Estimates for ideal, clean interfaces

Task: estimate the ML-predicted r2SCAN+rVV10 result for Pm-3m PaIr3(110) on I4/mmm Th2N2Te(103) (remark: this method failed a lab check: work of separation).
Answer: work of separation per unit area 2.51 J/m2

Q: What does ML-predicted r2SCAN+rVV10 give for a film of tetragonal Mo5Si3(100) on cubic PbSe(100) (remark: this method failed a lab check: work of separation)?
A: The work of separation per unit area is 1.96 J/m2.

Task: estimate the ML-predicted r2SCAN+rVV10 result for Pm-3m ZrRh3(100) on Fm-3m CeO2(111) (remark: this method failed a lab check: work of separation).
Answer: work of separation per unit area 2.31 J/m2

Task: estimate the ML-predicted r2SCAN+rVV10 result for Cu3Au(111) on YB-ended YB2(11−21) (aluminium diboride structure) (remark: this method has passed no lab check, and failed one on pairs that react).
Answer: interface separation energy 2.79 J/m2